# Properties predicted by machine learning for possibly hypothetical materials

Formula; Symmetry; Theory; Remark; Highest phonon wavenumber at q = 0 (without LO–TO splitting) [cm⁻¹]
Bi2AgSe3Cl; P21/m; ML-DFT-r2SCAN; without LO-TO splitting; 195
CaAu2O4; I41/a; ML-r²SCANh; without LO-TO splitting; 654
BaSrSn2Se3S; P2/m; ML-DFT-r2SCAN; without LO-TO splitting; 234
Nb4Sc3PO17; P4/n; ML-DFT-r2SCAN; without LO-TO splitting; 983
Fe3C; Pnma; ML-DFT-r2SCAN; without LO-TO splitting; 646
InPO4; C2/m; ML-r²SCAN+rVV10; without LO-TO splitting; 1172
IrSn2CrMgS6; P-1; ML-HSEsol; without LO-TO splitting; 370
SnHf3O8; P2; ML-DFT-r2SCAN; without LO-TO splitting; 766
Mn6BaO12; P4/n; ML-DFT-r2SCAN; without LO-TO splitting; 756
CaHfSi2O7; C2; ML-DFT-r2SCAN; without LO-TO splitting; 1063
RuInO4; P21/c; ML-r²SCAN+U; without LO-TO splitting; 751
Mn2At3Br7; Pnnm; ML-DFT-r2SCAN; without LO-TO splitting; 231